# A fitted model's guesses for possibly hypothetical materials (not calculations)

With ML-r2SCAN+rVV10, we obtain for a-Bi-Sn-O-N (cation ratio Bi:Sn = 56:44, N/(N+O) = 0.27) (remark: a learned potential made the glass) an E of 70 GPa. With ML-r²SCAN, we obtain for amorphous Fe49C24Nb27 (remark: a learned potential made the glass; the modulus is about 15% above a fully relaxed glass's) an E of 168 GPa. Calculations on amorphous silicon niobium oxide (Nb/(Si+Nb) = 0.21) with ML-r2SCAN+rVV10 (remark: a learned potential made the glass) yield an E of 60 GPa. With ML-r2SCAN+rVV10, we obtain for amorphous Si72Mo28 oxide (remark: a learned potential made the glass) an E of 54 GPa. Calculations on a-ZrScHfBiOx (Zr:Sc:Hf:Bi = 42:30:15:13) with ML-r2SCAN+rVV10 (remark: a learned potential made the glass) yield an E of 124 GPa. With ML-r2SCAN+rVV10, we obtain for a-ZrAlNbOx (Zr:Al:Nb = 50:32:18) (remark: a learned potential made the glass) an E of 133 GPa. With ML-r2SCAN+rVV10, we obtain for amorphous Nb85N15 oxide (remark: a learned potential made the glass) an E of 63 GPa. Calculations on amorphous silicon hafnium tellurium oxide (Si0.44Hf0.31Te0.25O2) with ML-r2SCAN+rVV10 (remark: a learned potential made the glass) yield an E of 69 GPa. Calculations on Fe–Al–Ni amorphous alloy (75 at.% Fe, 19 at.% Al and 6 at.% Ni) with ML-r²SCAN (remark: a learned potential made the glass; the modulus is about 15% above a fully relaxed glass's) yield an E of 142 GPa. Calculations on a-Ti-Al-O-N (cation ratio Ti:Al = 70:30, N/(N+O) = 0.76) with ML-r2SCAN+rVV10 (remark: a learned potential made the glass) yield an E of 177 GPa. Calculations on Nb–Zn–W amorphous alloy (44 at.% Nb, 36 at.% Zn and 20 at.% W) with ML-r²SCAN (remark: a learned potential made the glass; the modulus is about 15% above a fully relaxed glass's) yield an E of 129 GPa. With ML-r2SCAN+rVV10, we obtain for a-AlYSiHfOx (Al:Y:Si:Hf = 32:30:28:10) (remark: a learned potential made the glass) an E of 110 GPa.